These calculated values have been blurred a little, so none is exact

Q: What does approximate HSE06 give for the first-neighbour pair formed by the Sr_Hf substitutional defect and the O vacancy in polar orthorhombic HfO2?
A: The complex binding energy, Sr_Hf(-2) + v_O(0) → Sr_Hf–v_O(-2) is 0.3 eV.